Approximate values: calculated results with some random noise added.

When the Si0.75Ge0.25/Si(110) heterojunction with Li incorporated interstitially at the interface (1.19 x 10^14 cm^-2) (remark: the alloy is an ordered stand-in) is treated with approximate DFT-HSE06, the solute segregation energy ΔE_seg referenced to a bulk-like site in Si is about -0.10 eV.
Question: For a zirconium atom occupying a hafnium lattice site next to an oxygen interstitial (Zr_{Hf}–O_{i}) in polar orthorhombic HfO2 (Pca21), what is the pair binding energy ((Zr_{Hf}-O_{i})^{0} from Zr_{Hf}^{0} + O_{i}^{0}, energy released on pairing) in approximate PBE0? Answer: about -0.50 eV.
The approximate DFT-HSE06 prediction for the impurity segregation energy (interface minus bulk GaAs) of H_i at the Al0.25Ga0.75As/GaAs(001) heterointerface (1.56 x 10^14 cm^-2) is 0.0 eV.
For substitutional Bi on the As site at the AlAs/GaAs(001) interface (1.56 x 10^14 cm^-2), the impurity segregation energy (interface minus bulk GaAs) expected from approximate DFT-HSE06 is about -0.05 eV.
The approximate DFT-r2SCAN value of the (+/-) charge transition level above the VBM for Ge on Ga's site next to a vacancy of O in beta-Ga2O3 (C2/m) (remark: at or just beyond a band edge in HSE06) is 3.4 eV.
The approximate r²SCAN+rVV10 with HSE06 band edges number for the CBO (RuGe − LiZnN) of the P213 RuGe(110)/F-43m LiZnN(110) interface is about -0.58 eV.
We consider Sb for Ge in plane 4 (site 4, with 3 Ge and 1 Si as neighbours) at a contact of amorphous Ti0.50(Si,Ge)0.50 on Si0.5Ge0.5, sample 3, for which the approximate r²SCAN (VASP, relaxed, spin orbit: False) dopant segregation energy referenced to the bulk is about -0.5 eV.
The dopant segregation energy referenced to the bulk obtained with approximate HSE06 + SOC for the Se dopant occupying Si site 2 in layer 4 of an amorphous Ti0.33(Si,Ge)0.67 contact to Si0.5Ge0.5 (3 Ge and 1 Si nearest neighbors, sample 4) is -0.53 eV.
The approximate DFT-r2SCAN data give the E_seg,min for Te in Al at 450 K as -1.25 eV.
We report the approximate DFT-r2SCAN impurity segregation energy (interface minus bulk GaN) for substitutional Se on the N site at the In0.25Ga0.75N/GaN(0001) interface (0.95 x 10^14 cm^-2) as about -0.78 eV.
The approximate LDA (VASP, on a learned potential's structure) segregation energy normalized by the number of defects for a Σ5(310) GB in W with interstitial P at site 1 is -2.54 eV.
Approximate r²SCAN+rVV10 with HSE06 band edges predicts the VBO (GaS − CH) for a CH/GaS van der Waals heterostructure (remark: this method failed a lab check: barrier for holes) to be -1.5 eV.
The approximate DFT-HSE06 prediction for the (2+/+) charge transition level below the CBM of Li on Ga's site next to Ti on Ga's site in β-Ga2O3 (C2/m) is about 3.8 eV.
Applied to the interface between P2O5 and 3C-SiC (remark: a learned potential made the glass; this method failed its lab check), approximate r²SCAN with hybrid band edges gives the ΔE_v (barrier for holes from 3C-SiC into P2O5) as about 2.58 eV.
